Estimates, from a fitted model

Table. ML-estimated coefficient of thermal expansion [10⁻⁶/K].
Mo0.34V0.66: 7.4
Ag4Ir: 14
Co0.18Mn0.82O: 12
Ge0.25Si0.75C: 2.9
Ge7MoSe16: 12
Eu2Si2O7: 5.9
TlI3 [R-3]: 40
Mg0.46Fe0.54O: 11
Y2Si2S7 [C2/m]: 7.9
Zr2Al0.55Sb0.45C: 8
Cr6Ni3PbSO16: 9
MoAl2O6: 7.2
K2F: 44
NiC: 10
Au0.09Pd0.91: 12
CuGe2Ir3: 9
La0.5Ho0.5: 9
BaAl3 [Pm-3m]: 17
Be0.42Zn0.58O: 6.5
AgSi2: 11
Ti0.9Nb0.1: 10
Zr0.98Hf0.02H1.96: 9
GaAgGe2O6: 6.2
Nb0.06CoSb1.94O6: 6.6